Surrogate-model predictions

Task: estimate the ML-estimated HSE06 result for a nearest-neighbor Mn(Al)–Na(i) pair in wurtzite aluminium nitride (remark: shallow levels aren't counted).
Answer: transition level above valence band (0/-1) 5.56 eV

Q: What does surrogate HSE06 give for a nearest-neighbor Si(Se)–Ti(W) pair in 2H-tungsten(IV) selenide in P6_3/mmc, No. 194 (remark: shallow levels aren't counted)?
A: The transition level above valence band (-1/-2) is 0.89 eV.

Task: estimate the ML-predicted HSE06 result for Ge on C's site next to interstitial Cl in C in Fd-3m (remark: shallow levels aren't counted).
Answer: transition level above valence band (+1/0) 2.88 eV

Task: estimate the ML-HSE06 result for a nearest-neighbor O(Ga)–V(Ga) pair in β-gallium sesquioxide (remark: shallow levels aren't counted).
Answer: transition level above valence band (-3/-4) 3.95 eV

Q: What does ML-HSE06 give for a nearest-neighbor Cu(In)–H(i) pair in zinc-blende indium monophosphide (remark: shallow levels aren't counted)?
A: The transition level above valence band (0/-1) is 0.15 eV.

Task: estimate the ML-predicted HSE06 result for C on O's site next to K on Hf's site in HfZrO4 in Pc (an ordered alloy) (remark: shallow levels aren't counted).
Answer: transition level above valence band (-1/-2) 3.69 eV

Task: estimate the estimated HSE06 result for P on O's site next to a vacancy of Zr in monoclinic ZrO2 in P21/c (remark: shallow levels aren't counted).
Answer: transition level above valence band (+5/+3) 1.54 eV

Task: estimate the ML-predicted HSE06 result for a nearest-neighbor Be(Hf)–Sr(Hf) pair in HfSiO4 (hafnium(IV) silicate) in I4_1/amd, No. 141 (remark: shallow levels aren't counted).
Answer: transition level above valence band (+2/+1) 0.02 eV

Task: estimate the ML-estimated HSE06 result for a nearest-neighbor C(i)–Na(i) pair in c-elemental silicon (remark: shallow levels aren't counted).
Answer: transition level above valence band (+1/0) 0.59 eV

Task: estimate the estimated HSE06 result for a nearest-neighbor La(Ga)–N(i) pair in wurtzite gallium mononitride (remark: shallow levels aren't counted).
Answer: transition level above valence band (0/-1) 2.48 eV

Task: estimate the ML-HSE06 result for P on O's site next to Zr on In's site in bixbyite In2O3 in Ia-3 (remark: shallow levels aren't counted).
Answer: transition level above valence band (+6/+4) 1.18 eV

Task: estimate the ML-estimated HSE06 result for a nearest-neighbor Cl(C)–O(C) pair in 4H-carborundum (remark: shallow levels aren't counted).
Answer: transition level above valence band (+2/+1) 2.06 eV

Task: estimate the ML-HSE06 result for interstitial Cu next to interstitial Li in monoclinic HfO2 in P21/c (remark: shallow levels aren't counted).
Answer: transition level above valence band (+2/0) 4.52 eV

Task: estimate the ML-estimated HSE06 result for a nearest-neighbor S(O)–Zn(Al) pair in alpha-aluminum(III) oxide in R-3c, No. 167 (remark: shallow levels aren't counted).
Answer: transition level above valence band (+5/+3) 0.23 eV

Q: What does ML-HSE06 give for a nearest-neighbor Ge(B)–V(B) pair in h-boron nitride in P6_3/mmc, No. 194 (remark: shallow levels aren't counted)?
A: The transition level above valence band (+1/0) is 1.1 eV.

Task: estimate the surrogate HSE06 result for a nearest-neighbor Te(As)–Zr(Ga) pair in zinc-blende gallium monoarsenide (remark: shallow levels aren't counted).
Answer: transition level above valence band (+2/0) 1.2 eV

Q: What does ML-predicted HSE06 give for a nearest-neighbor Te(O)–W(Ti) pair in rutile titanium(IV) oxide in P4_2/mnm, No. 136 (remark: shallow levels aren't counted)?
A: The transition level above valence band (+2/+1) is 2.68 eV.

Q: What does ML-predicted HSE06 give for a nearest-neighbor Sc(Al)–Sc(Al) pair in rhombohedral perovskite lanthanum aluminium oxide (remark: shallow levels aren't counted)?
A: The transition level above valence band (+2/0) is 0.25 eV.

Q: What does estimated HSE06 give for a nearest-neighbor V(O)–H(i) pair in low quartz (silicon(IV) oxide) (remark: shallow levels aren't counted)?
A: The transition level above valence band (0/-1) is 5.58 eV.

Q: What does estimated HSE06 give for a nearest-neighbor Mg(In)–N(O) pair in InGaZnO4 (indium gallium zinc oxide) in P2/m, No. 10 (atomically ordered alloy) (remark: shallow levels aren't counted)?
A: The transition level above valence band (-1/-2) is 2.75 eV.

Q: What does surrogate HSE06 give for a nearest-neighbor N(O)–Mn(i) pair in cubic scandium sesquioxide (remark: shallow levels aren't counted)?
A: The transition level above valence band (+4/+3) is 0.88 eV.

Task: estimate the ML-estimated HSE06 result for a nearest-neighbor In(Y)–Si(Y) pair in cubic yttrium sesquioxide in Ia-3, No. 206 (remark: shallow levels aren't counted).
Answer: transition level above valence band (-1/-2) 5.18 eV

Task: estimate the ML-HSE06 result for a nearest-neighbor C(Sn)–Te(O) pair in cassiterite (tin(IV) oxide) (remark: shallow levels aren't counted).
Answer: transition level above valence band (+6/+4) 0.41 eV

Q: What does ML-HSE06 give for a defect pair of Y replacing Zn and interstitial vanadium in wurtzite zinc monoxide (remark: shallow levels aren't counted)?
A: The transition level above valence band (+1/0) is 2.52 eV.